ML estimates for known or invented materials:

| Formula | Symmetry | Method | Shear modulus of elasticity [GPa] |
|---|---|---|---|
| Nb2RhPt6 | P6/mmm | ML-r²SCAN | 102 |
| In2Ir4Pt5Rh2 | Cmmm | ML-r²SCAN | 108 |
| Sr2TaTiAl3O11 | P-42m | ML-HSE06 | 51 |
| Sc12AlBi4B3S12 | P-62m | ML-PBEsol | 41 |
| YZn3 | R-3m | ML-r²SCAN | 44 |
| Dy3CuGeS7 | P63 | ML-r²SCAN | 36 |
| Er3Fe6P3Pd11 | Cmmm | ML-r²SCAN | 56 |
| SrCo3(P2O7)2 | P21/c | ML-r2SCAN+U | 51 |